At the ML-r²SCAN level, monoclinic Sc4Ge2IrRh (No. 12) shows a lowest plasmon of 15 eV.

According to ML-r²SCAN, Ni3Mn3Se8 (R-3m) has a lowest plasmon of 20 eV.